Machine-learned estimates follow: all values approximate what the named method would give, and none is a calculation or measurement. Some random noise has been added.

Applied to single-layer MoTe$_2$ containing substitutional Li on the Te site and H on the Mo sublattice as nearest neighbours, estimated HSE gives the binding energy (neutral pair relative to its separate neutral parts, positive if bound) as about 1.96 eV.
If estimated HSE is used for a nearest-neighbor Al_Ge–Mo_i pair in diamond-cubic Ge (No. 227), the resulting binding energy (positive if they attract) (between neutral defects) is about 1.36 eV.
Checked the estimated HSE E_bind for neutral pair from neutral constituents (positive = bound) for a complex of a Cd vacancy defect and substitutional Si on the Cd site in zinc-blende CdTe and got 1.8 eV.
When the N-Ta pair (Nᵢ–Taᵢ) in diamond cubic Si is treated with estimated HSE, the binding energy (positive if they attract) (between neutral defects) is 1.9 eV.
The estimated r2SCAN+rVV10 prediction for the interfacial work of separation of Ta-terminated TaB$_2$(0001) (aluminium diboride type) coated with Ag(111), with O at a coverage of 0.17 ML at the boundary (remark: this method has passed no lab check, and failed one on pairs that react) is 3.0 J/m².
For the vacancy-S pair (V_Al–S_i) in θ-Al2O3, the estimated HSE binding energy (positive if they attract) (between neutral defects) is 8.5 eV.
The entry for La_Ge–Sn_Ge in α-germanium records the estimated HSE binding energy of the complex for neutral defects (positive means attraction) as 0.97 eV.
For a H–S defect pair (H_i–S_O) in baddeleyite (ZrO2), the estimated HSE association energy for neutral pair from neutral constituents (energy released on pairing) is about -0.06 eV.
Note on an overlayer of Sn(100) on ZrO$_2$(110) (polar orthorhombic hafnia structure) with 11.7 atoms/nm² of F at the buried interface (remark: this method failed a lab check: a work of adhesion's change between two substrates): relaxed work of separation with estimated r2SCAN+rVV10 is 1.95 J/m².
For the impurity-modified work of separation of Ag(111) in contact with HfO$_2$(001) (baddeleyite structure) across an interface containing 1.2e15 atoms/cm² of O (remark: this method failed a lab check: a work of adhesion's change between two substrates), estimated r2SCAN+rVV10 yields 1.1 J/m².
For Ni(001) bonded to ZrO$_2$($\bar{1}$11) (baddeleyite structure) with S at 6.8 atoms per nm² in between (remark: not checked against measurements), the relaxed separation energy per unit area expected from estimated r²SCAN is 0.36 J/m².
In the case of interstitial H next to interstitial vanadium in monoclinic HfO2 (P21/c), the binding energy (energy cost of separating the pair) for neutral pair from neutral constituents from estimated HSE is 1.07 eV.
Estimated binding energy (positive if they attract) (between neutral defects) for substitutional Li neighboring a S interstitial defect in silicon (estimated HSE): 3.4 eV.
Estimated r²SCAN | a single S interstitial at the buried interface of ScIr-covered Si(111) (remark: an idealized interface) | interface segregation energy | -2.82 eV
